Surrogate-model predictions for known or invented materials.

P4ON6 (#7)
functional: ML-r2SCAN shifted to the HSE06 gap
α at 589 nm (direct transitions only): 0.0 per μm

Rb2AuAlBr6 (#5)
functional: ML-r2SCAN+rVV10 shifted to the HSE06 gap
Abbe coefficient: 30.5

Na5CaVP4 (#176)
functional: ML-r2SCAN + SOC
CB spin-splitting coefficient α: 0.0000 eV Å

La4MgZn2Pt (#166)
functional: ML-r2SCAN
400–700 nm absorption cross section per volume of a sphere in water in the small-particle limit: 20.7 μm²/μm³

AgVF5 (#151)
functional: ML-r2SCAN+U shifted to the HSE06 gap
index of refraction along c at a wavelength of 589 nm: 1.82

ScBi3Te6 (#11)
functional: ML-r2SCAN shifted to the HSE06 gap + SOC
photovoltaic efficiency limit of a 0.5 μm film from direct optical transitions: 11.8 %

Y3InS6(111) surface (#58)
functional: ML-r2SCAN+rVV10
azimuthally averaged tensile surface stress: 0.46 N/m

B6TeMo2Os3Pt21 (#225)
functional: ML-r2SCAN
mass per unit volume: 18.0 g/cc

MnTeO4 (#14)
functional: ML-r2SCAN+U
average sound speed v_avg: 4.07 km s⁻¹

Ta10Ti9Ir (#23)
functional: ML-r2SCAN
imaginary dielectric function ε2 (interband only) at 1.5 eV: 29.4

CaYMg2Co (#123)
functional: ML-r2SCAN
Pugh's ratio B/G: 1.71

Tl2Cr2TiS6 (#12)
functional: ML-r2SCAN+rVV10 shifted to the HSE06 gap
zero-frequency electronic birefringence Δn(0): 0.191

Ca2ZnGe3 (#194)
functional: ML-r2SCAN
real part of the relative permittivity at 633 nm: 19.6

Pd4GeAs (#62)
functional: ML-r2SCAN
fraction of incident sunlight absorbed by an opaque specimen: 41.9 %

La2Pd3PtSi4 (P-4m2)
functional: ML-r2SCAN
second-order elastic constant C11: 213 GPa

Ca14B19 (#167)
functional: ML-r2SCAN
universal anisotropy index (5G_V/GR + KV/KR − 6): 1.45